1. Al2 Hg1 S4 [I-42m]: ML-r²SCAN ε$_{elec}$ from r2SCAN 5.28
2. InAl2TiO6 [P-1], at 300 K: ML-r2SCAN+U isotopically pure lattice thermal conductivity 10.8 W m-1 K-1